Estimated by a model fitted to DFT

Within ML-predicted HSE06, Fe substituting for Al paired with Sn in place of one Al atom in wurtzite AlN is found to have a complex binding energy, Fe_Al(-1) + Sn_Al(+1) → Fe_Al–Sn_Al(0) of 0.65 eV. Within estimated HSE06, interstitial Be next to interstitial Na in hexagonal GaN is found to have a complex binding energy, Be_i(+2) + Na_i(+1) + 2 e⁻ → Be_i–Na_i(+1) of -0.13 eV. A nearest-neighbor pair of Br on the O site and Be on the In site in bixbyite In2O3 was studied in surrogate HSE06, where its binding energy (positive if they attract) (Fermi level at mid-gap) equals 1.43 eV. Within surrogate HSE06, the Y_Hf-N_i pair in monoclinic HfO2 is found to have a defect-pair binding energy for Y_Hf(-1) + N_i(0) → Y_Hf–N_i(-1) of 0.25 eV. A complex of Cd at a site normally held by Si and In substituting for Si at nearest-neighbour separation in silicon was studied in surrogate HSE06, where its binding energy (positive if they attract) (Cd_Si(0) + In_Si(-1) → Cd_Si–In_Si(-1)) equals 0.92 eV. The nearest-neighbour pair of Zr at a site normally held by B and the Se_N substitutional defect in cubic BN was studied in ML-predicted HSE06, where its binding energy evaluated at the conduction band's bottom equals 1.88 eV. The nearest-neighbour configuration of one Li atom in place of a host Ge atom and Mn at a site normally held by Ge in hexagonal GeO2 was studied in ML-predicted HSE06, where its binding energy (positive if they attract) (Li_Ge(-3) + Mn_Ge(0) → Li_Ge–Mn_Ge(-3)) equals 0.52 eV. Within surrogate HSE06, the 1NN complex of Mg occupying one Sn site with one La atom in place of a host Sn atom in rutile SnO2 [P42/mnm] is found to have a Fermi-level-dependent binding energy at the conduction band's bottom of -0.67 eV. A Sb atom occupying a Zr site next to W on the Zr site in monoclinic ZrO2 was studied in ML-HSE06, where its binding energy of the neutral pair equals 0.63 eV. Within surrogate HSE06, one Ta atom in place of a host La atom with an interstitial La atom as its nearest neighbour in hexagonal La2O3 is found to have a binding energy for all-neutral constituents of 1.51 eV. One O atom in an interstitial position and a single F interstitial on neighbouring sites in quartz (SiO2) [P3221] was studied in ML-predicted HSE06, where its binding energy (positive if they attract) (Fermi level at the valence band's top) equals 0.52 eV. Within ML-estimated HSE06, the nearest-neighbour configuration of substitutional Ga on the Zr site and Fe at an interstitial site in Hf0.5Zr0.5O2 in hafnia's polar orthorhombic form, with Hf and Zr in alternate (001) planes is found to have a reaction energy gain for Ga_Zr(-1) + Fe_i(+2) → Ga_Zr–Fe_i(+1) of 1.04 eV. Within estimated HSE06, a Ca_Ga substitution paired with Si substituting for O in monoclinic Ga2O3 is found to have an energy released by the reaction Ca_Ga(-1) + Si_O(+2) → Ca_Ga–Si_O(+1) of 1.19 eV. Within ML-predicted HSE06, one I atom in place of a host O atom immediately neighbouring As at a site normally held by Si in ZrSiO4 [I41/amd] is found to have a binding energy (positive if they attract) (between neutral defects) of 3.01 eV. Substitutional Ag on the Ti sublattice next to a Be atom occupying a Ti site in rutile TiO2 was studied in ML-estimated HSE06, where its binding energy of the complex formed via Ag_Ti(-3) + Be_Ti(-2) → Ag_Ti–Be_Ti(-5) equals -0.17 eV. Within estimated HSE06, one B atom in place of a host Si atom with the Ag-on-C substitution as its nearest neighbour in 4H-SiC [P63mc] is found to have a binding energy of the neutral pair of 3.06 eV.